Predictions of a model fitted to DFT for real and hypothetical materials.

Calculations on Ca8Mn7FeGe8 in C2/m with ML-HSE yield an estimated band gap of 0.0 eV.
Calculations on LaY2Mn2SnS8 in F-43m with ML-HSE yield an estimated band gap of 0.3 eV.
With ML-HSE, we obtain for TaNbSnC in P63/mmc an estimated band gap of 0.0 eV.
Calculations on Al3O3(BO3) in P63/m with ML-HSE yield an estimated band gap of 6.6 eV.
With ML-HSE, we obtain for Y4Bi3Te in R-3m an estimated band gap of 0.0 eV.
With ML-HSE, we obtain for Ba2EuUO6 in P21/c an estimated band gap of 1.6 eV.
Calculations on LiAg3Sc4S8 in R-3m with ML-HSEsol yield an estimated band gap of 2.1 eV.
With ML-HSEsol, we obtain for Li2Ca3Te2F4 in I4/mmm an estimated band gap of 3.2 eV.
Calculations on Ba4Mg6Si3O16 in P-1 with an ML model of an optimally tuned hybrid with spin-orbit coupling yield an estimated band gap of 7.3 eV.
With ML-HSE, we obtain for TlAgUTe3 in Cmcm an estimated band gap of 1.3 eV.
With ML-HSE, we obtain for Ba3CaTc2O6 in P-3m1 an estimated band gap of 1.9 eV.
Calculations on SrGeN2 in Pnma with ML-HSE yield an estimated band gap of 3.1 eV.
With ML-HSE, we obtain for Mg2O(CN2) in P-3m1 an estimated band gap of 5.0 eV.
With ML-DD-RSH-CAM with spin-orbit coupling, we obtain for Li3PaGaSiO7 in Pna21 an estimated band gap of 4.3 eV.
With ML-HSE, we obtain for InMnF6 in R-3 an estimated band gap of 3.0 eV.
With ML-HSE06 with spin-orbit coupling, we obtain for CaHfZn2As2 in Imm2 an estimated band gap of 0.0 eV.
With ML-HSE, we obtain for Li2Ni5O9 in P1 an estimated band gap of 1.8 eV.
With ML-HSE, we obtain for Ge4SiSe6 in Cc an estimated band gap of 1.7 eV.
Calculations on LiGa5Se8 in C2 with ML-DD-RSH-CAM with spin-orbit coupling yield an estimated band gap of 2.4 eV.
With ML-HSE, we obtain for BaCe2CaO6 in Pmc21 an estimated band gap of 4.2 eV.
With ML-HSE, we obtain for Ti2NbMoS8 in Pmm2 an estimated band gap of 0.0 eV.
Calculations on Ti3Ga4 in C2/m with ML-HSE yield an estimated band gap of 0.0 eV.
Calculations on NaH4F5 in C222 with ML-HSE yield an estimated band gap of 9.9 eV.
Calculations on Rb4Li3ZnSbTe3 in P4/nmm with ML-HSE06+D3 yield an estimated band gap of 1.8 eV.
Calculations on Bi2GaAlSb4 in I-4 with ML-HSE yield an estimated band gap of 0.3 eV.
Calculations on YPuO3 in P63cm with ML-HSE yield an estimated band gap of 2.1 eV.
Calculations on SrAc2TiO6 in Pc with ML-HSE yield an estimated band gap of 4.9 eV.
With ML-HSE, we obtain for Ag5TaO5 in C2/m an estimated band gap of 1.6 eV.
With ML-GW (G₀W₀@r2SCAN), we obtain for Bi4As4O11Se in Pc an estimated band gap of 3.3 eV.
With ML-HSE, we obtain for Nd10S19 in P42/n (remark: 4f levels left out) an estimated band gap of 1.2 eV.
Calculations on Li2AlBS4 in I-4 with ML-G0W0 with spin-orbit coupling yield an estimated band gap of 4.8 eV.
Calculations on CsYMg2S4 in R-3m with ML-HSE yield an estimated band gap of 3.4 eV.